Approximate values from a learned model for known or invented materials (not first-principles results):

When NbIr(100) [P4/mmm] on Ba5Sb4(001) [Cmce] is calculated with ML-r2SCAN+rVV10 with HSE06 band edges (remark: this method failed a lab check), the φ_Bn is 0.28 eV.

We ran ML-r2SCAN+rVV10 with HSE06 band edges on Fm-3m Ni(110) on P-43m Cu3NbSe4(100) (remark: this method failed a lab check) and found that its φ_Bn is 0.83 eV.